Surrogate-model predictions

With ML-predicted r²SCAN, we obtain for migration of the chromium interstitial in BN (F4̄3m) (zinc-blende, neutral charge state) a migration barrier of 1.53 eV.

Calculations on gallium replacing oxygen paired with interstitial chromium in HfZrO₄ (Pc) (alloy with ordered site occupancy) with ML-HSE (remark: shallow levels aren't counted) yield an E(8+/7+) - E_VBM of 1.4 eV.

With ML-HSE, we obtain for bromine replacing oxygen paired with tin replacing hafnium in baddeleyite-type HfO₂ a binding energy Eb (EF at the CBM, isolated defects minus complex) of 0.58 eV.

Calculations on palladium replacing silicon paired with tungsten replacing carbon in 4H-SiC with surrogate HSE (remark: shallow levels aren't counted) yield an E(2+/1+) - E_VBM of 0.17 eV.

With ML-predicted HSE, we obtain for rhenium replacing gallium paired with strontium replacing gallium in β-Ga₂O₃ (C2/m) a binding energy Eb ((Re_Ga-Sr_Ga) (q = 0) formed from Re_Ga (q = +1) + Sr_Ga (q = -1), isolated defects minus complex) of 0.49 eV.

With estimated HSE, we obtain for carbon replacing oxygen paired with an oxygen self-interstitial in baddeleyite (ZrO₂) a binding energy Eb ((C_O-Oᵢ) (q = -2) formed from C_O (q = 0) + Oᵢ (q = -2), isolated defects minus complex) of 1.39 eV.